Learned estimates of DFT results for possibly hypothetical materials (not first-principles results)

| Formula | Space group | Functional | Static dielectric constant κ |
|---|---|---|---|
| KNaZnP₂O₇ | #14 | ML-r²SCAN and HSE06 | 6.0 |
| Sr₂CeTaO₆ | #12 | ML-PBEsol+U | 29 |
| InSiTe₃ | #49 | ML-r²SCAN and r²SCAN+rVV10 | 15 |
| Fr4KLiGa2F12 | R-3m | ML-r2SCAN | 8 |
| LiHoSe₂ | #166 | ML-r²SCAN and r²SCAN+rVV10 | 18 |
| Be₄HfN₄ | #13 | ML-r2SCAN | 20 |
| Ba3Ti2MoO9 | C2/m | ML-r²SCAN+U and HSE06 | 63 |
| KMg₂UCdS₆ | #5 | ML-r2SCAN | 13 |